compound; symmetry; case; functional; workfunction [eV]
Al3Y7P8S; P2/m, No. 10; (001) face; ML-r2SCAN+rVV10; 4.26